Estimates from a network trained on simulations for materials that may not exist (not calculations).

ZrMg4N4 [P-1, No. 2], O replacing N
functional: ML-HSE06 hybrid DFT
remark: further charges may be stable
(+1/0) CTL above the VBM: 2.36 eV

OsTe2 [Pnnm]
functional: ML-r²SCANh
remark: without LO-TO splitting
top zone-centre optical mode: 232 cm-1

ZnxCd1−xSe (x = 0.4375)–InxGa1−xAs (x = 0.9375) heterointerface, strained to InP (110)
functional: ML-HSE06 with spin–orbit coupling
remark: this method failed a lab check
conduction band offset Ec(In0.9375Ga0.0625As) − Ec(Zn0.4375Cd0.5625Se): -0.31 eV

a-Al2O3–SiO2–ZnO (37 mol% Al2O3, 57.5 mol% SiO2, 5.5 mol% ZnO)
functional: ML-r²SCAN+rVV10
remark: a learned potential made the glass
gravimetric density: 2.77 g/cm^3